Machine-learning estimates, not calculations

Within ML-HSE06, a lutetium-for-hafnium substitution adjacent to a manganese-for-hafnium substitution in monoclinic hafnium(IV) oxide in P2_1/c is found to have an association energy (neutral defects, positive means attraction) of 0.99 eV.
Within estimated HSE06, a lithium-for-aluminum substitution adjacent to a tungsten-for-aluminum substitution in sapphire (aluminum(III) oxide) (remark: shallow levels aren't counted) is found to have a charge-state transition level (−/0) referenced to the VBM of 4.33 eV.
A silver-for-silicon substitution adjacent to a beryllium-for-silicon substitution in 4H-carborundum in P6_3mc was studied in ML-HSE06, where its association energy (Ag_Si^{2-} + Be_Si^{2-} ⇌ (Ag_Si–Be_Si)^{4-}, positive means attraction) equals -1.17 eV.
Within estimated HSE06, an antimony-for-zirconium substitution adjacent to the lithium interstitial in monoclinic zirconium(IV) oxide in P2_1/c (remark: shallow levels aren't counted) is found to have a charge-state transition level (0/2+) referenced to the VBM of 3.34 eV.
Within ML-HSE06, P on Ga's site next to interstitial Li in wurtzite GaN in P63mc is found to have an association energy (P_Ga^{2+} + Li_i^{+} ⇌ (P_Ga–Li_i)^{3+}, positive means attraction) of -0.9 eV.